Estimated by a model fitted to DFT

Fm-3m Ag(110) on Fd-3m C(110); surrogate r2SCAN+rVV10 (remark: this method failed a lab check: work of separation); work of interfacial separation 1.61 J m⁻²
Ir(110) [Fm-3m]/NbAs<sub>2</sub>(001) [C2/m] interface; surrogate r2SCAN+rVV10; work of interfacial separation 4.45 J m⁻²
Pd<sub>2</sub>Si(10-10) [P-62m]/LaP(100) [Fm-3m] interface; surrogate r2SCAN+rVV10 (remark: this method failed a lab check: work of separation); work of interfacial separation 1.8 J m⁻²
NaHoS<sub>2</sub>(10-14) [R-3m]/LiF(100) [Fm-3m] interface; surrogate r2SCAN+rVV10; work of interfacial separation 0.45 J m⁻²
P63/mmc Be(0001) on P312 SrGeTeO6(0001); surrogate r2SCAN+rVV10 (remark: this method failed a lab check: work of separation); work of interfacial separation 0.45 J m⁻²
Pt<sub>6</sub>Si<sub>5</sub>(001) [P2<sub>1</sub>/m]/GeSb<sub>2</sub>Te<sub>4</sub>(0001) [R-3m] interface; surrogate r2SCAN+rVV10 (remark: this method failed a lab check: work of separation); work of interfacial separation 1.16 J m⁻²
Ir(100) [Fm-3m]/TmTl(111) [Pm-3m] interface; surrogate r2SCAN+rVV10; work of interfacial separation 4.06 J m⁻²
La<sub>2</sub>BiO<sub>2</sub>(103) [I4/mmm]/ZrTe<sub>3</sub>(001) [P2<sub>1</sub>/m] interface; surrogate r2SCAN+rVV10; work of interfacial separation 0.8 J m⁻²
Ir(001)/CoSi<sub>2</sub>(110); surrogate r2SCAN+rVV10 (remark: this method has passed no lab check, and failed one on pairs that react); work of separation (WoS) 5.15 J m⁻²
Pt<sub>6</sub>Si<sub>5</sub>(001) [P2<sub>1</sub>/m]/CaO<sub>2</sub>H<sub>2</sub>(0001) [P-3m1] interface; surrogate r2SCAN+rVV10 (remark: this method failed a lab check: work of separation); work of interfacial separation 0.51 J m⁻²
PtSn<sub>2</sub>(111) [Fm-3m]/YGe<sub>3</sub>(001) [Cmcm] interface; surrogate r2SCAN+rVV10; work of interfacial separation 1.23 J m⁻²
Nb<sub>3</sub>Al<sub>2</sub>C(100) [P4<sub>1</sub>32]/LuPd(110) [Pm-3m] interface; surrogate r2SCAN+rVV10; work of interfacial separation 3.1 J m⁻²